Compound & Symmetry & Method & Bulk modulus [GPa] \\
\hline
tetragonal La₃Ga₃CoBi₂ & P4/mmm, tetragonal & ML-r²SCAN+rVV10 & 61 \\